Ag4Hf3S8 (silver hafnium sulfide) (space group P4332), Hf-on-Ag antisite defect (Hf(Ag)), at the chemical potential limit most favorable to the defect by ML-r²SCAN+rVV10 with HSE06 band edges (remark: further charges may be stable) -> formation energy for EF in the middle of the band gap 1.90 eV
Ba6Mg15Al2GaAg (space group C2/m) by ML-r²SCAN+rVV10 -> estimated Eg 0.00 eV
AlGaTc2GeSi (space group P4mm) by ML-HSEsol -> total (electronic + ionic) dielectric constant 44.1
Tl3Li3SiTe4Se4 (space group Pc), (1 0 0) surface by ML-r²SCAN+rVV10 -> surface energy σ 0.30 J m-2
MgGaF5 (magnesium gallium fluoride) (space group C2221), O substituting for F (O(F)) by ML-HSE06 (remark: further charges may be stable) -> transition level ε(0/-1) measured from the VBM 4.34 eV
CsNaThF6 (cesium sodium thorium fluoride) (space group P-3), (0001) surface, from the bulk band edges by ML-HSE06 -> VBM depth below vacuum 8.45 eV
ZrNbWN5 (zirconium niobium tungsten nitride) (space group Pnma), neutral vacant N site (Va(N)), μ_N at the N-rich limit by ML-r2SCAN -> defect formation energy 1.59 eV
MgGa2Te3 (magnesium gallium telluride) (space group P21/m) by ML-r2SCAN -> ion-clamped dielectric constant (r²SCAN) 7.43
Dy2Ni5Ge4 (dysprosium nickel germanide) (space group C2/m) by ML-r2SCAN -> room-temperature resistivity 41.5 μΩ cm
Ga42Sb40P18 glass by ML-r²SCAN+rVV10 (remark: a learned potential made the glass) -> ΔE_form -0.07 eV atom⁻¹
intermetallic Hf4Zr3Ti3 (space group P3m1) by ML-r2SCAN -> estimated Eg 0.00 eV
Bi2NiF8 (bismuth nickel fluoride) (space group C2/m), T = 300 K by ML-r²SCAN+U -> isotope-pure lattice thermal conductivity (LTC) 1.59 W/m-K
(Ta2O5)0.421(Y2O3)0.333(TiO2)0.246 glass by ML-HSE06 (remark: a learned potential made the glass) -> estimated bandgap energy with band tails included 4.57 eV
Al-ended 211 MAX-type Ta2AlC(0001) covered by Au(001) by ML-r²SCAN+rVV10 (remark: this method failed a lab check) -> interfacial cleavage energy 3.49 J m-2
VBa3BS7 (space group P1), (1 0 0) surface by ML-r²SCAN+rVV10 -> VBM depth below vacuum 5.14 eV
BaZrO3/BaTiO3 on Sr0.5Pb0.5Zr0.75Sn0.25O3(001) by an ML model of a dielectric-dependent hybrid+SOC (remark: this method failed a lab check) -> CBO (second layer relative to the first layer) -1.50 eV
Zn10As37Te53 glass by ML-r²SCAN+rVV10 (remark: a learned potential made the glass) -> ΔE_form 0.03 eV atom⁻¹
MgRe (space group Pm-3m), (221) surface by ML-PBEsol -> WF 3.70 eV
Ge27Si18Se55 glass by ML-r2SCAN (remark: a learned potential made the glass) -> static dielectric constant ε0 12.0
Y4C4Te (space group P-1), (1 1 0) surface by ML-r²SCAN+rVV10 -> WF 3.20 eV
Os(0001)–single-layer WSSe (S side down) interface by ML-r²SCAN+rVV10 with HSE06 band edges (remark: this method failed a lab check) -> n-type Schottky barrier 0.65 eV
BaGeS3 (space group P-62m) by ML-r2SCAN -> shear modulus μ 14.6 GPa
Li5GaO4 (space group Pbca) by ML-r2SCAN -> estimated Eg 4.83 eV
NaLuCl4 (sodium lutetium chloride) (space group Pbcn), (0 0 1) surface by ML-r2SCAN -> VBM depth below vacuum 8.11 eV